Crystal; Symmetry; System; Theory; Result
(H5O2)(ScF4); P2_1/c, no. 14; -; ML-r²SCAN+rVV10; m*_DOS (electrons) 13 m₀
Ca14Hf3Mg21Ag18; Immm, no. 71; -; ML-r²SCAN; root mean square (RMS) electron velocity on the Fermi surface 3.9 ×10⁵ m/s
C7H12N4O5; P2_1, no. 4; at 300 kelvin; ML-r²SCAN; c-axis lattice thermal conductivity 1.3 W/m·K
CoCu2Ge4; C2/m; -; ML-r²SCAN; atomization energy per atom 3.9 eV atom⁻¹
Si3TiSb2Ge2; P3m1, no. 156; -; ML-r²SCAN; g(EF) 0.22 per eV per atom
La21In5Sn10; C2/m, no. 12; -; ML-r²SCAN; minimum unscreened plasma energy over polarizations 1.0 eV
LaTiClF6; P2_1/m, no. 11; -; ML-r²SCAN; total intensity of the IR-active modes 4535 km/mol
HfZrIr; Fmmm, no. 69; -; ML-r²SCAN; interband imaginary permittivity ε″ at 5 eV 11